# Neural-network predictions for real and hypothetical materials (not calculations)

When Al(001) on a Bi2O3(010) substrate is calculated with ML-r2SCAN+rVV10 with HSE06 band edges, the Schottky barrier to the conduction band is 0.9 eV. We ran ML-r2SCAN meta-GGA on a dilute Al solute in Hf (space group P63/mmc) and found that its dissolution energy from the elemental solute is -0.6 eV. We ran ML-r2SCAN meta-GGA on a (111)-oriented surface of MnN7 (space group Fm-3m, cubic) and found that its r2SCAN E_ad(NH3) is -0.8 eV. When rhombohedral LiPb(10-11)/hexagonal Ti5Si3(10-11) is calculated with ML-r2SCAN+rVV10 (remark: this method failed a lab check), the W_sep is 2.0 J/m². We ran ML-r2SCAN+rVV10 on Na3Sc3Zr2O6Ta2 (space group Cm, monoclinic) and found that its estimated E_g is 0.0 eV. When ordered Se0.25S0.75Cu (space group P4/nmm, tetragonal) is calculated with ML-r2SCAN meta-GGA, the electrical resistivity at 300 K is 39 micro-ohm cm. We ran ML-r2SCAN with HSE06 band edges on a film of NbCrN on CdTe(001) (remark: this method failed a lab check) and found that its Schottky barrier to the conduction band is 0.3 eV. When Ba2SO5 (space group I4mm) is calculated with ML-r2SCAN meta-GGA, the valence-band hole effective mass is 2.7 m₀. We ran ML-HSE06 hybrid DFT on LaS3 (space group C2/m, monoclinic) and found that its estimated E_g is 2.4 eV. We ran ML-r2SCAN+rVV10 with HSE06 band edges on Nb(110) on a ThO2(110) substrate and found that its Schottky barrier to the conduction band is 1.9 eV. When La9In5S21 (space group R3) is calculated with ML-r2SCAN meta-GGA, the E_f is -1.9 eV atom⁻¹. When Au(111) on a MgF2(100) substrate is calculated with ML-r2SCAN+rVV10 with HSE06 band edges, the Schottky barrier to the conduction band is 3.2 eV. We ran ML-r2SCAN+rVV10 with HSE06 band edges on P63/mmc Re(0001) on F-43m ZnS(110) (remark: this method failed a lab check) and found that its Schottky barrier to the conduction band is 0.8 eV. We ran ML-r2SCAN+rVV10 on C16B16O6 (space group P-1, triclinic) and found that its E_f is -0.7 eV atom⁻¹. When the (100) surface of TiReC2 (space group I41/amd) is calculated with ML-r2SCAN meta-GGA, the E_surf is 1.5 J/m². We ran ML-r2SCAN+rVV10 on the single-layer WSSe (S side down)/PtTe2 interface and found that its unrelaxed work of adhesion is 0.3 J/m². When In2Al2Ti2Zr4B9 (space group R-3m, rhombohedral) is calculated with ML-r2SCAN meta-GGA, the electrical resistivity at 300 K is 19 micro-ohm cm. When Na2ZrO3 (space group Fddd) is calculated with ML-r2SCAN meta-GGA (remark: without LO-TO splitting), the ω_max(Γ) is 627 1/cm. We ran ML-r2SCAN meta-GGA on the (001) surface of Na2W4O13 (space group C2/m) and found that its valence band maximum below the vacuum level is 7.4 eV. When RbCa2Lu2AsTe2S2 (space group C2/m) (carriers: holes) is calculated with ML-HSE06 with spin-orbit coupling where it matters, averaged at 300 K, over all directions, the average effective mass of holes with the HSE06 hybrid functional is 0.4 m₀. We ran ML-r2SCAN meta-GGA on a (11-20)-oriented surface of LiSc2HgTe5W (space group P63/mmc, hexagonal) and found that its work function Φ is 4.5 eV. We ran ML-r2SCAN+rVV10 with HSE06 band edges on Cd(0001) on a LiGaO2(100) substrate and found that its Schottky barrier to the conduction band is 1.7 eV. We ran ML-HSE06 hybrid DFT on ZnIrRh (space group Pnma, orthorhombic) and found that its estimated E_g is 0.0 eV. We ran ML-r2SCAN meta-GGA on a (100)-oriented surface of MoHf3Mn2N3 (space group Cmme, orthorhombic) and found that its work function Φ is 3.5 eV. We ran ML-r2SCAN meta-GGA on hydrogen in copper at 500 K and found that its intergranular segregation free energy is -0.2 eV. We ran ML-r2SCAN meta-GGA on La4Zn4FeAu (space group P-62c) and found that its ħω_p is 2.2 eV. We ran an ML model of a dielectric-dependent hybrid+SOC on SrZr0.25Hf0.75O3/Na0.5Ag0.5TaO3 on KNbO3(001) (remark: this method failed a lab check) and found that its band offset VBM(SrZr0.25Hf0.75O3) − VBM(Na0.5Ag0.5TaO3) is -0.8 eV. When BaSc2O2 (space group Pnma) is calculated with ML-r2SCAN meta-GGA, the estimated E_g is 0.0 eV. When a (013)-oriented surface of ordered Hf2Si0.5Ge0.5 (space group Pmmm, orthorhombic) is calculated with ML-r2SCAN meta-GGA, the E_surf is 2.1 J/m². When CoNiKF6 (space group P312, trigonal) is calculated with ML-r2SCAN+U, the valence-band hole effective mass is 34 m₀. We ran ML-HSE06+SOC on the Zn0.875Mg0.125Se0.9375Te0.0625–Ge0.25Si0.75 heterointerface (substrate: GaAs(110)) (remark: this method failed a lab check) and found that its band offset CBM(Si0.75Ge0.25) − CBM(Zn0.875Mg0.125Se0.9375Te0.0625) is -0.3 eV. We ran ML-r2SCAN+U and HSE06 on GaFeAlO4 (space group P4122, tetragonal) and found that its high-frequency dielectric constant is 3.6.